Estimated by a model fitted to DFT

4H-SiC, Cl-on-Si substitution directly beside one N atom in place of a host C atom by ML-predicted HSE06 (remark: shallow levels aren't counted) → +2/+1 charge-state transition energy above the VBM 1.45 eV
ferroelectric orthorhombic HfO2, W at a site normally held by Hf paired with the Na_Hf substitutional defect at nearest-neighbour distance by ML-predicted HSE06 (remark: shallow levels aren't counted) → thermodynamic -1/-2 level above the valence band 3.63 eV